Q: What does ML-DFT (r2SCAN) give for trigonal KCa$_{2}$VSe$_{9}$IO$_{8}$ [P312]?
A: The formation energy per atom is -1.31 eV/atom.

Task: estimate the ML-r2SCAN+rVV10 result for amorphous Si–B–O–N (30.7 at.% Si, 12.5 at.% B, 10.2 at.% O and 46.6 at.% N) (remark: a learned potential made the glass).
Answer: E 206 GPa